Surrogate-model predictions for possibly hypothetical materials (not simulated directly):

[ML-r2SCAN meta-GGA] SmMo3B2 (P6/mmm): interband ε2 (1.25 eV) = 37.2
[ML-r2SCAN meta-GGA] PdAu4Zn (C2/m): interband ε2 (1.25 eV) = 12.9
[ML-r2SCAN meta-GGA] Hf7Zr7BPd8 (P4/mmm): interband ε2 (1.25 eV) = 32.5
[ML-r2SCAN meta-GGA] HoAlPb (P42/m): interband ε2 (1.25 eV) = 31.4
[ML-r2SCAN meta-GGA] NbW4Mo3 (Pmmm): interband ε2 (1.25 eV) = 31.3
[ML-r2SCAN meta-GGA] Zr4SnNi (P4/mmm): interband ε2 (1.25 eV) = 31.9
[ML-r2SCAN meta-GGA] SrMg14Nb5In (P-6): interband ε2 (1.25 eV) = 36.8
[ML-r2SCAN meta-GGA] V3Ru4Sc (Pmmm): interband ε2 (1.25 eV) = 32.2
[ML-r2SCAN meta-GGA] La6Au5Ag (Immm): interband ε2 (1.25 eV) = 17.4
[ML-r2SCAN meta-GGA] Ba8FePtRh2 (P21/c): interband ε2 (1.25 eV) = 16.8
[ML-r2SCAN meta-GGA] YRh2Sn (Fm-3m): interband ε2 (1.25 eV) = 19.1
[ML-r2SCAN meta-GGA] In5Al (I4/mcm): interband ε2 (1.25 eV) = 57.7